Approximate values: calculated results with some random noise added.

The entry for AlAs on (001) GaAs with Sb substitution for As at the interface (1.56×10¹⁴ per cm²) records the approximate DFT-r2SCAN segregation energy (from the interior of GaAs) as about 0.0 eV.
The short answer is that the approximate DFT-HSE06 segregation energy (from the interior of Si0.5Ge0.5) for B in place of Ge or Si at the interface of Si0.5Ge0.5 on Si(110) (1.19×10¹⁴ per cm²) (remark: the alloy is an ordered stand-in) is 0.2 eV.
The segregation energy (from the interior of In0.5Al0.5As) for Bi in place of As or P at the interface of In0.5Al0.5As on InP(001) (1.43×10¹⁴ per cm²), according to approximate DFT-HSE06, is -0.1 eV.
[approximate DFT-r2SCAN] The segregation energy (from the interior of Si) for N in place of Ge or Si at the interface of Ge on Si(001) (1.69×10¹⁴ per cm²) (remark: another sort of site lies lower) is -0.05 eV.
Approximate DFT-HSE06 segregation energy (from the interior of GaAs) for substitutional O on the As or P site at the In₀.₅Ga₀.₅P/GaAs(001) heterointerface (1.56×10¹⁴ per cm²): -0.50 eV.
Evaluating the segregation energy (from the interior of Al0.25Ga0.75N) for substitutional In on the Al or Ga site at the Al₀.₂₅Ga₀.₇₅N/GaN(0001) heterointerface (2.85×10¹⁴ per cm²) with approximate DFT-HSE06 gives about 0.02 eV.
